Formula & Symmetry & Theory & C$_{abs}$/V of a small sphere in water (700–1350 nm) [μm²/μm³] \\
\hline
NiCoTe$_{2}$ & P-4m2, No. 115 & ML-r2SCAN+rVV10 & 7.1 \\
Nb$_{4}$SeSnC$_{2}$ & P-6m2, No. 187 & ML-r2SCAN & 4.7 \\
Ti$_{9}$Si$_{6}$Pd$_{3}$Au$_{4}$S & P3m1, No. 156 & ML-r2SCAN & 4.6 \\
BiMgZn2Al & Cmmm & ML-r2SCAN & 2.9 \\
V$_{2}$WAl & R3, No. 146 & ML-r2SCAN & 3.8 \\
ScU2Sb2 & P4/mbm & ML-r2SCAN & 5.5 \\
Sr$_{2}$VPd$_{3}$In$_{4}$ & P-4m2, No. 115 & ML-r2SCAN+rVV10 & 4.9 \\
La$_{5}$Sc$_{7}$Sn$_{4}$Ge$_{28}$Pt$_{7}$Au$_{14}$ & P3m1, No. 156 & ML-r2SCAN & 4.5 \\
CaBi2MgO & Fmmm & ML-r2SCAN+rVV10 & 4.0 \\
CaPd$_{4}$Al & F-43m, No. 216 & ML-r2SCAN & 4.5 \\
AgMnSe$_{2}$ & P-3m1, No. 164 & ML-r2SCAN & 11 \\
MgZr$_{9}$Rh$_{2}$ & P4/mmm, No. 123 & ML-r2SCAN & 3.8 \\